Estimates, from a fitted model

Table. ML-estimated Debye temperature [K].
SeF6, 150
HfZn2.2Al0.8, 350
EuAl3Pt2, 280
BiS1.8Se0.2, 180
Ti5Al0.8Sn2Ge0.2 (I4/mcm), 380
AlCoCrFe0.85V0.15Ni, 450
LaNi2P1.6Ge0.4, 400
SmOs4Si12, 490